{"formula": "Mn2TiAl", "sg": "Fm-3m", "xc": "ML-r2SCAN meta-GGA", "K/μ": 1.37}
{"formula": "hexagonal BaY₉Ga₆Cu₈", "sg": "P6/mmm, #191", "xc": "ML-r2SCAN meta-GGA", "K/μ": 2.05}
{"formula": "Rb6CdHg7Te5Se6", "sg": "P-3m1", "xc": "ML-r2SCAN+rVV10", "K/μ": 2.21}
{"formula": "rhombohedral ordered K₀.₅Na₀.₅F₃", "sg": "R-3m, #166", "xc": "ML-r2SCAN meta-GGA", "K/μ": 2.74}
{"formula": "Sr4Zn5In10Ga2", "sg": "I41/acd", "xc": "ML-r2SCAN meta-GGA", "K/μ": 1.76}
{"formula": "hexagonal LiBaAs", "sg": "P6₃/mmc, #194", "xc": "ML-r2SCAN+rVV10", "K/μ": 1.35}
{"formula": "hexagonal Ba₄Al₃Ga₉Sn₆", "sg": "P-62m, #189", "xc": "ML-r2SCAN meta-GGA", "K/μ": 2.23}
{"formula": "orthorhombic CaMgIn", "sg": "Pnma, #62", "xc": "ML-r2SCAN meta-GGA", "K/μ": 1.68}
{"formula": "cubic K₃SI", "sg": "Pm-3m, #221", "xc": "ML-r2SCAN+rVV10", "K/μ": 1.63}
{"formula": "monoclinic IrMg₅", "sg": "C2/m, #12", "xc": "ML-r2SCAN meta-GGA", "K/μ": 1.64}
{"formula": "body-centered tetragonal Pa", "xc": "ML-r2SCAN meta-GGA", "K/μ": 2.31}
{"formula": "triclinic Mo₆Se", "sg": "P-1, #2", "xc": "ML-r2SCAN meta-GGA", "K/μ": 2.27}
{"formula": "hexagonal ordered Zr₀.₇₅Ti₀.₂₅Fe₃", "sg": "P-62m, #189", "xc": "ML-r2SCAN meta-GGA", "K/μ": 2.08}
{"formula": "FeSc3S6", "sg": "P-31c", "xc": "ML-r2SCAN meta-GGA", "K/μ": 1.90}
{"formula": "Ca4ScGa5", "sg": "P4/mmm", "xc": "ML-r2SCAN meta-GGA", "K/μ": 1.63}
{"formula": "trigonal SrInMoF₆", "sg": "P312, #149", "xc": "ML-r2SCAN+U", "K/μ": 3.62}
{"formula": "monoclinic Ga(SO₄)F", "sg": "C2/c, #15", "xc": "ML-r2SCAN meta-GGA", "K/μ": 1.62}
{"formula": "tetragonal Ag₉Ga₂In", "sg": "P4/mmm, #123", "xc": "ML-r2SCAN meta-GGA", "K/μ": 4.19}
{"formula": "cubic La₄Ga₄Cu₁₃Au₉", "sg": "I-43m, #217", "xc": "ML-r2SCAN meta-GGA", "K/μ": 3.95}
{"formula": "triclinic NbCr₂Ti₃(SO₄)₆", "sg": "P1, #1", "xc": "ML-r2SCAN+U", "K/μ": 2.12}
{"formula": "monoclinic La₂Se₅", "sg": "C2/m, #12", "xc": "ML-r2SCAN meta-GGA", "K/μ": 1.99}
{"formula": "Tl6Ti2O7", "sg": "C2/m", "xc": "ML-r2SCAN+rVV10", "K/μ": 2.10}
{"formula": "orthorhombic Ni₂AuMn", "sg": "Fdd2, #43", "xc": "ML-r2SCAN meta-GGA", "K/μ": 2.70}
{"formula": "rhombohedral NiPSe₃", "sg": "R-3, #148", "xc": "ML-r2SCAN+rVV10", "K/μ": 1.57}